Machine-learning estimates, not calculations

- beta-Ga2O3 (C2/m), Hf on Ga's site next to interstitial Li: ML-predicted HSE06 binding energy, neutral complex from neutral partners -0.39 eV
- hexagonal GaN, interstitial Ni atom and one Zn atom in place of a host Ga atom on neighbouring sites: estimated HSE06 binding energy for all-neutral constituents 2.49 eV
- zinc-blende GaP (F-43m), nearest-neighbour configuration of Mn at a site normally held by Ga and the B-on-Ga substitution: surrogate HSE06 energy released by the reaction B_Ga(0) + Mn_Ga(-2) → B_Ga–Mn_Ga(-2) 0.06 eV
- bulk hexagonal BN, Sc occupying one B site as a nearest neighbour of the B monovacancy: estimated HSE06 binding energy at E_F = mid-gap 2.24 eV
- monoclinic HfO2, O monovacancy immediately neighbouring a single N interstitial: estimated HSE06 binding energy (attraction positive) for v_O(0) + N_i(-3) → v_O–N_i(-3) 1.01 eV
- alpha-quartz GeO2, La at a site normally held by Ge adjacent to La on the Ge sublattice: estimated HSE06 fixed-charge binding energy (q = 0) 1.36 eV
- zinc-blende InP, B_In-Sb_In pair: surrogate HSE06 binding energy in the neutral charge state 0.08 eV
- germanium, Sn_Ge-N_i complex: estimated HSE06 binding energy in the neutral charge state 0.2 eV